These notes report only estimates from a machine-learned model of what the named methods would give, not calculations or measurements. Some random noise has been added.

Density functional theory with ML-predicted r²SCAN puts the interfacial work of separation for Be (0001) on NiSi2 (110) (fluorite type) with B at 3.7 atoms per nm² where the two meet (remark: not checked against measurements) at about 2.0 J m-2.
As for the NiAl (110)/YOF (0001) (rhombohedral oxyfluoride type) interface with an amount of O equivalent to 3/4 ML (remark: not checked against measurements), the relaxed separation energy per unit area with ML-predicted r²SCAN comes out at about 0.27 J m-2.
Property: bulk-to-interface transfer energy (dopant energy at the best interface site minus that in the semiconductor); system: the Mo interstitial at the interface of Ti2AlN (MAX phase) on Si (100) (remark: an idealized interface); ML-predicted r²SCAN value: -2.6 eV.
Estimated sequential binding energy (energy with which the preformed neutral cluster holds one further neutral interstitial) for the Pd_i defect trapped by the vacancy-centred Al2V cluster in Si-I (ML-predicted HSE): about 2.9 eV.
Using ML-predicted HSE, we find that the cumulative binding energy for a vacant site bordered by two In in substitutional positions in diamond-cubic Ge (Fd-3m) (remark: all defects neutral) is 2.23 eV.
In this work, the interface segregation energy (lowest-energy interface site minus semiconductor bulk site) for Sc at an interstitial site at the junction of CoSi2 and Ge (111) (remark: an idealized interface) at the ML-predicted r²SCAN level is -2.27 eV.
Applied to Pd (001) in contact with PdCoO2 (01-12) (delafossite type) across an interface containing 5.8 atoms of S per square nanometre (remark: this method has passed no lab check, and failed one on pairs that react), ML-predicted r²SCAN+rVV10 gives the relaxed work of adhesion as about 0.8 J m-2.
For Bi on O's site next to Sn on Ga's site in β-Ga2O3 (C2/m), the binding energy of the complex (energy released on pairing) for neutral pair from neutral constituents expected from ML-predicted HSE is 1.0 eV.
With ML-predicted r²SCAN+rVV10, the film-substrate work of separation (including relaxation, with the impurity remaining on the surface where it is more stable) for W (110) on LaAlO3 (11-20) (rhombohedral perovskite type) with B at a coverage of 0.83 ML trapped beneath the film (remark: this method failed a lab check: a work of adhesion's change between two substrates) is 1.8 J m-2.
This section concerns a vanadium interstitial defect adjacent to an Au interstitial defect in zincblende Si₀.₅Ge₀.₅ (F4̄3m, ordered alloy structure), whose binding energy (positive if they attract) (between neutral defects) in ML-predicted HSE is 1.0 eV.
Turning to the complex formed by a lithium interstitial defect and a sodium interstitial defect (Liᵢ–Naᵢ) in diamond-cubic germanium, the ML-predicted HSE pairing energy (neutral pair from neutral constituents, isolated defects minus complex) amounts to 0.6 eV.
For the Zn–Sb complex (Zn<sub>Hf</sub>–Sb<sub>Hf</sub>) in hafnium(IV) silicate (I4<sub>1</sub>/amd), ML-predicted HSE gives the association energy for neutral defects (energy released on pairing) as 5.54 eV.
According to ML-predicted r²SCAN, the work of separation after relaxation for the Ag (001)/W2C (111) (ζ-Fe2N type) interface with 0.75 ML of Mg (remark: not checked against measurements) equals 2.2 J m-2.
